These calculated values have been blurred a little, so none is exact

approximate HSE06 predicts that S at a C site beside O substituting for C in 4H-SiC has a +2/+1 level relative to the VBM of 2.56 eV.

approximate HSE06 predicts that La substituting for Zr paired with the N-on-O substitution at nearest-neighbour distance in monoclinic ZrO2 in P21/c (remark: the host may rearrange around La_Zr–N_O(+6); La_Zr–N_O(+6) may not be converged; the host may rearrange around La_Zr(+1)) has a binding energy (attraction positive) for La_Zr(+1) + N_O(+5) → La_Zr–N_O(+6) of 1.24 eV.

approximate HSE06 gives the nearest-neighbour configuration of C substituting for P and the Zn_In substitutional defect in zinc-blende InP a binding energy (positive if they attract) (between neutral defects) of -0.21 eV.

approximate HSE06 predicts that the Mg_Si-H_i pair in α-quartz SiO2 (remark: the host may rearrange around Mg_Si–H_i(+1); the host may rearrange around Mg_Si(0)) has a complex binding energy for total charge +1 of 2.08 eV.

approximate HSE06 predicts that a complex of magnesium replacing an aluminum atom and a vacancy on the aluminum site in θ-Al2O3 (remark: Mg_Al–v_Al(+2) can rearrange into a lower defect; the host may rearrange around Mg_Al–v_Al(+2); Mg_Al–v_Al can rearrange into a lower defect; the host may rearrange around v_Al(+1)) has a binding energy of the complex formed via Mg_Al(+1) + v_Al(+1) → Mg_Al–v_Al(+2) of 0.91 eV.

approximate HSE06 gives the Bi_Si-P_Si pair in diamond cubic Si in Fd-3m a E_C − ε(+1/0) of 0.67 eV.

approximate HSE06 predicts that a Hf_La substitution next to N replacing an O atom in hexagonal La2O3 in P-3m1 (remark: a level of Hf_La–N_O(-1) may be missing) has a transition level above valence band (-1/-2) of 4.97 eV.

approximate HSE06 predicts that a complex of Si substituting for Hf and a H interstitial in polar orthorhombic HfO2 has an energy released by the reaction Si_Hf(0) + H_i(+1) → Si_Hf–H_i(+1) of 0.61 eV.

approximate HSE06 predicts that a Si vacancy in β-Si3N4 (remark: v_Si can rearrange into a lower defect) has a transition level for -2/-3 relative to the VBM of 3.12 eV.

approximate HSE06 predicts that the N_O substitutional defect with the Zn-on-Sn substitution as its nearest neighbour in rutile SnO2 has a binding energy of the complex formed via N_O(0) + Zn_Sn(-2) → N_O–Zn_Sn(-2) of -0.02 eV.

approximate HSE06 predicts that the Ca_Ga-Ga_i complex in wurtzite GaN has a +2/0 level below the conduction band minimum of 0.54 eV.

approximate HSE06 gives S(O) diffusing via V(O) in the +2 charge state in quartz-type GeO2 an energy barrier for diffusion (excluding formation) (along [0 0 1]) of 2.86 eV.

approximate HSE06 predicts that the 1NN complex of the O monovacancy with a vacancy on the Zn sublattice in InGaZnO4 in P2/m (an ordered alloy) has a binding energy (positive if they attract) (v_O(+2) + v_Zn(-1) → v_O–v_Zn(+1)) of 1.47 eV.

approximate HSE06 gives a Si_As substitution paired with a Si_As substitution in zinc-blende BAs a binding energy (positive if they attract) (Si_As(-1) + Si_As(-1) + h⁺ → Si_As–Si_As(-1)) of 0.11 eV.

approximate HSE06 predicts that a complex of the O monovacancy and F substituting for O at nearest-neighbour separation in wurtzite BeO in P63mc has a position of the 0/-1 level above the VBM of 7.52 eV.

approximate r2SCAN predicts that vacancy-assisted Cl on S sites (with V_S) carrying total charge +1 in MoS2 in P63/mmc (bulk 2H) (remark: In r2SCAN, at the highest saddle, a mostly empty level lies below the host's valence edge, so the defect may not quite hold this charge there) has a long-range migration barrier (within the (0 0 1) plane) of 2.53 eV.

approximate r2SCAN gives the +1 state of interstitial Cu atoms in ZnTe in F-43m (zinc-blende) an activation energy for migration (in all three dimensions) of 0.2 eV.

approximate HSE06 gives the H interstitial directly beside Si occupying one Ga site in zinc-blende GaAs a ε(+2/0) − E_V of 0.17 eV.

approximate HSE06 predicts that B on Si's site next to a vacancy of O in hafnon (HfSiO4) has a 0/-1 charge-state transition energy above the VBM of 5.25 eV.

approximate HSE06 gives a single P atom replacing Si immediately neighbouring C at a site normally held by N in Si2N2O in Cmc21 a transition level above valence band (+1/0) of 1.79 eV.

approximate HSE06 predicts that the N_O-Ta_Hf complex in HfZrO4 in Pc (an ordered alloy) (remark: some electrons of N_O–Ta_Hf(-4) may be the host's own; some electrons of Ta_Hf(-3) may be the host's own) has a binding energy (positive if they attract) (N_O(-1) + Ta_Hf(-3) → N_O–Ta_Hf(-4)) of -0.31 eV.

approximate r2SCAN predicts that interstitial N in Rh (fcc) has a migration barrier (in all three dimensions) of 1.12 eV.

approximate r2SCAN predicts that diffusing Cr interstitials [+1] in AlAs (zinc-blende, unpaired electrons: 5) has a migration barrier (in all three dimensions) of 0.54 eV.

approximate HSE06 predicts that one Si atom in place of a host Ga atom as a nearest neighbour of Si on the Ga sublattice in zinc-blende GaP has a binding energy at E_F = the conduction band's bottom of 0.46 eV.